# Properties predicted by machine learning for real and hypothetical materials (not calculations)

According to ML-r2SCAN meta-GGA, a neutral Sb vacancy in Sn3Sb3As (R3) (Sb-rich) has an E_f of 1.19 eV.
According to ML-r2SCAN meta-GGA, a neutral Pd vacancy (V_Pd) in Fe₂Pd₅ (No. 139) (Pd-rich chemical potentials) has an E_f of 1.42 eV.
At the ML-HSE06 with spin–orbit coupling level, the junction between InAs and InAlAs (In fraction 0.6875) grown on MgTe(110) (remark: this method failed a lab check) shows a valence band offset (InAs relative to In₀.₆₈₇₅Al₀.₃₁₂₅As) of 0.05 eV.
At the ML model of a dielectric-dependent hybrid with spin–orbit coupling level, β-Al0.5Ga1.5O3/β-Al1.25Ga0.75O3 on β-Al0.25In0.5Ga1.25O3(010) (remark: this method failed a lab check) shows a valence band offset (β-Al₀.₅Ga₁.₅O₃ relative to β-Al₁.₂₅Ga₀.₇₅O₃) of 0.17 eV.
According to ML-HSE06 hybrid DFT, Si₁₀H₁₈N₂O₈Zn (No. 14) has a predicted band gap Eg of 5.68 eV.
At the ML-r2SCAN meta-GGA level, Ni6TlInN2 (Fm-3m) shows a shear modulus G of 66 GPa.
At the ML-r²SCAN+rVV10 with HSE06 band edges level, Ti on Al's site in NaCuAl2S4 (Pc) (in the growth that favours it most) (remark: further charges may be stable) shows a defect formation enthalpy with the Fermi energy at midgap of 0.96 eV.
According to ML-r2SCAN meta-GGA, RbSb₂F₁₁ (No. 14) has an electron effective mass of 0.95 m_e.
According to ML-r²SCAN+rVV10 with HSE06 band edges, tetragonal MgF₂ (110) on top of cubic CsH (100) has a valence band offset (MgF₂ relative to CsH) of -6.23 eV.
At the ML-r²SCAN with HSE06's shift level, Nb₂₆.₃La₃.₂O₇₀.₅ glass (remark: a learned potential made the glass; this method failed a lab check) shows a predicted optical band gap (Tauc) of 4.21 eV.
At the ML-r2SCAN meta-GGA level, CrGe₉W₂ (No. 162) shows a predicted band gap Eg of 0.00 eV.
According to ML-r2SCAN meta-GGA, Fe₅Ir₇ (No. 65) has a plasma energy of 3.32 eV.